Surrogate-model predictions

When a film of Re(0001) on Ti$_6$O(0001) is calculated with ML-estimated r²SCAN+rVV10, the work of interfacial separation is 5.48 J/m².
We ran ML-estimated r²SCAN+rVV10 on a film of NiB(010) on Ti$_3$Al(20-21) and found that its work of interfacial separation is 3.89 J/m².
When a film of Na$_2$Se(111) on BaAgSb(0001) is calculated with ML-estimated r²SCAN+rVV10, the work of interfacial separation is 0.74 J/m².
When Pm-3m YbHg(110) on R-3c AlF3(01-12) is calculated with ML-estimated r²SCAN+rVV10 (remark: this method failed a lab check: work of separation), the work of interfacial separation is 1.15 J/m².
We ran ML-estimated r²SCAN+rVV10 on a film of Sc$_5$Ge$_3$(10-10) on fcc Co(110) and found that its work of interfacial separation is 3.57 J/m².
We ran ML-estimated r²SCAN+rVV10 on a film of Sc$_2$O$_2$S(0001) on RhF$_3$(0001) and found that its work of interfacial separation is 1.51 J/m².
When a film of TmMg(100) on V(110) is calculated with ML-estimated r²SCAN+rVV10, the work of interfacial separation is 3.03 J/m².
When a film of WC(10-10) on YbSi$_2$(11-21) is calculated with ML-estimated r²SCAN+rVV10, the work of interfacial separation is 3.04 J/m².
We ran ML-estimated r²SCAN+rVV10 on Fm-3m Ag(111) on P63mc AlN(11-20) (remark: this method failed a lab check: work of separation) and found that its work of interfacial separation is 1.15 J/m².
When C2/c Ta6S(10-1) on P42/mnm IrO2(100) is calculated with ML-estimated r²SCAN+rVV10, the work of interfacial separation is 5.41 J/m².
When Au(001)/SiC(110) (zinc blende structure) is calculated with ML-estimated r²SCAN+rVV10 (remark: this method failed its lab check), the work of separation (WoS) is 2.39 J/m².
When a film of PtGe(001) on Co$_2$FeGa(100) is calculated with ML-estimated r²SCAN+rVV10, the work of interfacial separation is 3.01 J/m².